compound	symmetry	case	method	remark	result
ScNbGaC	P63mc	-	ML-DFT (r2SCAN)	-	bulk modulus B0 137 GPa
calcium antimonide	P-3m1	-	ML-DFT (r2SCAN)	-	electronic dielectric permittivity εel (r2SCAN meta-GGA) 7.98
(11-22) TlSnAsF6 surface	P3	from the bulk band edges	ML-hybrid DFT (HSE06)	-	ionization potential 6.84 eV
La6US12	R-3	-	ML-r2SCAN+rVV10	-	predicted energy gap 1.14 eV
N17H13F3O2S	P-1	-	ML-r2SCAN+rVV10	-	predicted energy gap 2.13 eV
Pnma Bi2S3(100) on P63mc Ru7B3(0001)	-	-	ML-r2SCAN+rVV10	this method failed a lab check	ideal work of separation 2.57 J/m^2
interface between a-Si0.6La0.4O1.8 and GaAs	-	-	ML-r2SCAN with hybrid band edges	a learned potential made the glass; this method failed a lab check	electron injection barrier 3.00 eV
single-layer GaTe/Ti3C2Cl2	-	-	ML-r2SCAN+rVV10 with HSE06 band edges	this method failed a lab check	electron Schottky barrier 1.04 eV